Q: What does ML-r2SCAN with HSE06's shift give for Si-B-Nb-O-N glass (cation ratio Si:B:Nb = 68:22:10, N/(N+O) = 0.58) (remark: a learned potential made the glass; this method failed a lab check)?
A: The predicted Tauc gap is 3.52 eV.

Q: What does ML-r2SCAN with HSE06's shift give for Y–As–Te glass (5 at.% Y, 22 at.% As and 73 at.% Te) (remark: a learned potential made the glass; this method failed a lab check)?
A: The predicted Tauc gap is 0.68 eV.